These calculated values have been blurred a little, so none is exact

SiC (P63mc), Br migration by the interstitial mechanism, 4H, charge -1 by approximate r²SCAN => Em in the (0 0 1) plane 0.93 eV